DyO₆RhSr₃ in R3̄c, rhombohedral was studied in ML-HSE06 hybrid DFT (remark: 4f levels left out), where its predicted bandgap energy equals 4.12 eV. FrGdPo₂ in R3̄m, rhombohedral was studied in ML-HSE06 hybrid DFT, where its predicted bandgap energy equals 1.61 eV.